Surrogate-model predictions (not calculations).

With ML-HSE06, we obtain for a S-on-Be antisite in BeSi4S9 (space group P42/mnm, #136) (remark: further charges may be stable) a (+/0) CTL above the VBM of 0.58 eV.